# A fitted model's guesses for possibly hypothetical materials (not calculations)

ML-HSE06 predicts that MoB2O6 (space group P2) has a predicted Eg^dir of 4.17 eV.
ML-r²SCAN+U gives LiCaTaF6 (space group P-1) a predicted Eg^dir of 2.11 eV.
ML-HSE06 gives Rb3AgO3 (space group #2) a predicted Eg^dir of 2.73 eV.
ML-HSE06 gives CsNa2BiBr6 (space group #146) a predicted Eg^dir of 4.40 eV.
ML-HSE06 gives AgIn2AsSe2 (space group P-3) a predicted Eg^dir of 0.54 eV.
ML-r²SCAN+rVV10 predicts that C12H16O3S (space group #160) has a predicted Eg^dir of 4.29 eV.
ML-r²SCAN+U predicts that LiSrSbO6 (space group #102) has a predicted Eg^dir of 2.53 eV.
ML-HSE06 predicts that CsAt4 (space group #14) has a predicted Eg^dir of 1.82 eV.
ML-HSE06 predicts that BaCd2Zn2Se5 (space group P-4m2) has a predicted Eg^dir of 1.84 eV.
ML-r2SCAN gives SrLaGaTiO6 (space group #146) a predicted Eg^dir of 3.78 eV.
ML-HSEsol gives Zn2Al2O5 (space group C2) a predicted Eg^dir of 4.52 eV.
ML-HSE06 gives PbC10N2H8Br2 (space group #12) a predicted Eg^dir of 3.18 eV.